Predictions of a model fitted to DFT for known or invented materials:

With ML-r2SCAN + spin-orbit coupling, we obtain for SnCs2Br5Cl [#107] a spin-splitting coefficient αCB of 0.071 eV Å. Calculations on LaO2 [#62] with ML-r2SCAN + spin-orbit coupling yield a spin-splitting coefficient αCB of 0.000 eV Å. With ML-r2SCAN + spin-orbit coupling, we obtain for SbCa2F9 [#9] a spin-splitting coefficient αCB of 0.057 eV Å. With ML-r2SCAN + spin-orbit coupling, we obtain for CdSi2S5 [Fd-3m] a spin-splitting coefficient αCB of 0.000 eV Å. With ML-r2SCAN + spin-orbit coupling, we obtain for SrCa2Br6 [#162] a spin-splitting coefficient αCB of 0.000 eV Å. With ML-r2SCAN + spin-orbit coupling, we obtain for CsKSiSeO2 [R3] a spin-splitting coefficient αCB of 0.063 eV Å. With ML-r2SCAN + spin-orbit coupling, we obtain for C9Ag6N2OS2 [P-1] a spin-splitting coefficient αCB of 0.000 eV Å. Calculations on LaRaLiO3 [#63] with ML-r2SCAN + spin-orbit coupling yield a spin-splitting coefficient αCB of 0.000 eV Å.